a-Ge₀.₄Si₀.₃₆S₀.₂₄ | ML-r2SCAN+rVV10 (remark: a learned potential made the glass) | energy of formation: -0.05 eV atom⁻¹
Si (110) with a ThO₂ (111) overlayer, coincidence cell 2 | ML-r2SCAN+rVV10 with HSE06 band edges | VBO (ThO₂ − Si): -3.58 eV